Neural-network predictions for possibly hypothetical materials

Task: estimate the ML-r²SCAN with HSE06 band edges result for the ruthenium/AlGaN₂(0001̄) interface (remark: this method failed a lab check).
Answer: hole injection barrier 2.00 eV

Task: estimate the ML-r²SCAN with HSE06 band edges result for the V₃Ir/AlGaSb₂(001) interface (remark: this method failed a lab check).
Answer: hole injection barrier 0.21 eV

Task: estimate the ML-r²SCAN with HSE06 band edges result for the Ta₂Co/aluminum antimonide (001) interface (remark: this method failed a lab check).
Answer: hole injection barrier 0.50 eV

Task: estimate the ML-r²SCAN with HSE06 band edges result for ZrC on Ge(111) (remark: this method failed a lab check).
Answer: hole injection barrier 0.16 eV

Task: estimate the ML-r²SCAN with HSE06 band edges result for the ZrOs₂/AlGaAs₂(001) interface (remark: this method failed a lab check).
Answer: hole injection barrier 0.99 eV

Q: What does ML-r²SCAN with HSE06 band edges give for the titanium digermanide/AlGaAs₂(110) interface (remark: this method failed a lab check)?
A: The hole injection barrier is 0.93 eV.

Task: estimate the ML-r²SCAN with HSE06 band edges result for the yttrium monoselenide/Cd₂SeTe(001) interface (remark: this method failed a lab check).
Answer: hole injection barrier 1.18 eV

Task: estimate the ML-r²SCAN with HSE06 band edges result for the platinum monogermanide/4H-SiC(0001̄) interface (remark: this method failed a lab check).
Answer: hole injection barrier 2.02 eV

Q: What does ML-r²SCAN with HSE06 band edges give for the YIn₃/aluminum phosphide (001) interface (remark: this method failed a lab check)?
A: The hole injection barrier is 1.95 eV.

Q: What does ML-r²SCAN with HSE06 band edges give for the ScCu/zinc selenide (001) interface (remark: this method failed a lab check)?
A: The hole injection barrier is 1.65 eV.

Q: What does ML-r²SCAN with HSE06 band edges give for the ZrPt₃/Ga₂AsP(110) interface (remark: this method failed a lab check)?
A: The hole injection barrier is 0.80 eV.

Q: What does ML-r²SCAN with HSE06 band edges give for the Yb₃Ge₅/gallium antimonide (100) interface (remark: this method failed a lab check)?
A: The hole injection barrier is 0.43 eV.

Task: estimate the ML-r²SCAN with HSE06 band edges result for the V₂B₃/O-terminated diamond(100) interface (remark: this method failed a lab check).
Answer: hole injection barrier 2.06 eV

Task: estimate the ML-r²SCAN with HSE06 band edges result for Co on diamond(001) (remark: this method failed a lab check).
Answer: hole injection barrier 0.92 eV

Task: estimate the ML-r²SCAN with HSE06 band edges result for the VNi₃/AlGaN₂(0001) interface (remark: this method failed a lab check).
Answer: hole injection barrier 2.38 eV

Task: estimate the ML-r²SCAN with HSE06 band edges result for the NbRh/Ga₂AsP(001) interface (remark: this method failed a lab check).
Answer: hole injection barrier 0.80 eV

Q: What does ML-r²SCAN with HSE06 band edges give for the dihafnium silicide/zinc sulfide (001) interface (remark: this method failed a lab check)?
A: The hole injection barrier is 2.38 eV.

Q: What does ML-r²SCAN with HSE06 band edges give for the YIr₂/diamond(100) interface (remark: this method failed a lab check)?
A: The hole injection barrier is 1.21 eV.

Q: What does ML-r²SCAN with HSE06 band edges give for the Ni₄B₃/germanium(100) interface (remark: this method failed a lab check)?
A: The hole injection barrier is 0.07 eV.

Task: estimate the ML-r²SCAN with HSE06 band edges result for the Hf₄CuSi₄/SiGe(100) interface (remark: this method failed a lab check).
Answer: hole injection barrier 0.49 eV

Q: What does ML-r²SCAN with HSE06 band edges give for the ZrAg/aluminum nitride (0001̄) interface (remark: this method failed a lab check)?
A: The hole injection barrier is 3.56 eV.

Task: estimate the ML-r²SCAN with HSE06 band edges result for the Ta₂Ni/InGaAs₂(001) interface (remark: this method failed a lab check).
Answer: hole injection barrier 0.49 eV

Q: What does ML-r²SCAN with HSE06 band edges give for the Nb₃Sb/α-Ga₂O₃(0001) interface (remark: this method failed a lab check)?
A: The hole injection barrier is 4.27 eV.

Q: What does ML-r²SCAN with HSE06 band edges give for the ScPd₂Ga/germanium(111) interface (remark: this method failed a lab check)?
A: The hole injection barrier is 0.21 eV.